Ba2Zn4InAgRh2 in I-4m2 by ML-r2SCAN → electronic density of states at the Fermi level N(EF) 0.481 per eV per atom